Estimates, from a fitted model

For each compound: ML-estimated lattice thermal conductivity [W/(m K)]; ML-estimated Debye temperature [kelvin]; ML-estimated bulk modulus B [GPa]; ML-estimated formation enthalpy [eV atom⁻¹]
Ta₀.₈₁Co₀.₉Rh₀.₁Sb | 2.68 320 150 -0.34
Ta₀.₆₄₈Si₀.₁₆₂CoSb | 2.65 333 150 -0.33
Ba₀.₈₄₆₄Sr₀.₀₇₃₆Fe₄Sb₁₂.₀₄ | 1.87 293 90 -0.21
ScZr₂P₀.₀₄Bi₀.₉₆ | 5.5 230 80 -0.58
Ta₅O₂ | 11.2 330 270 -1.22
Er₀.₀₄₄₅La₀.₈₄₅₅Ru₄Sb₁₂.₀₂ | 1.75 270 100 -0.35
HgCd2ZnSe4 | 1.22 186 53 -0.62
InSb₂W₂ | 3.28 229 80 0.07